# Estimates from a network trained on simulations for possibly hypothetical materials

* Pd(001)/HfO2(−111) (baddeleyite structure): ML-r2SCAN+rVV10 (remark: this method failed a lab check) interface separation energy 1.37 J m⁻²
* Ti4Mn3Au in P4/mmm, No. 123: ML-DFT-r2SCAN B0 113 GPa
* dimanganese boride(112) slab in I4/mcm, No. 140: ML-DFT-PBEsol electron work function 4.34 eV
* gallium(III) antimonide in F-43m, No. 216, point defect Mn_Ga: ML-r2SCAN+rVV10 with HSE06 band edges (remark: further charges may be stable) E(0/-1) - E_VBM 0.08 eV
* ZrGa5Cu5S8Br4 in C2/m, No. 12: ML-DFT-r2SCAN r2SCAN-BTE orientationally averaged lattice thermal conductivity at 300 K in the isotopically pure limit 1.85 W/(m K)
* melt-quenched amorphous tantalum silicon yttrium oxide (Ta0.62Si0.28Y0.1O2.26): ML-r2SCAN with HSE06's shift (remark: a learned potential made the glass; this method failed a lab check) predicted E_Tauc 4.91 eV
* melt-quenched amorphous bismuth lead titanium oxide (Bi0.69Pb0.19Ti0.12O1.465): ML-r2SCAN+rVV10 (remark: a learned potential made the glass) density ρ 7.97 g cm⁻³
* Y2VCoGe2O10 in R-3, No. 148: ML-r2SCAN+U effective mass (holes) 16.1 m0